Machine-learning estimates.

At the ML-r2SCAN meta-GGA level, LaYCu2Si2 in P-3m1, trigonal shows a formation energy of -0.71 eV per atom. According to ML-r2SCAN+rVV10, a film of Li2O (111) on LiI (110) (remark: this method failed a lab check) has a work of interfacial separation of 0.24 J m⁻².